Machine-learning estimates, not calculations

Ti3Ge(110) (I-4)/ScAl3(111) (Pm-3m) / surrogate r²SCAN+rVV10 / ideal work of separation (W_sep) 2.79 J/m²